# Output of a DFT surrogate

| compound | space group | functional | me* [m_e] |
|---|---|---|---|
| C16H30N2O4 | C2 | ML-r2SCAN+rVV10 | 4.4 |